Task: estimate the ML-hybrid DFT (HSE06) result for NbBiO4 (I41/a).
Answer: ε∞ 5.49

Q: What does ML-r2SCAN and r2SCAN+rVV10 give for Cs₃Tb₂Br₉ (No. 167)?
A: The ε∞ is 3.11.

Task: estimate the ML-r2SCAN and r2SCAN+rVV10 result for BiGa3Se4 (P63mc).
Answer: ε∞ 8.0

Task: estimate the ML-r2SCAN+U and HSE06 result for Zn₂CoO₄ (No. 91).
Answer: ε∞ 5.77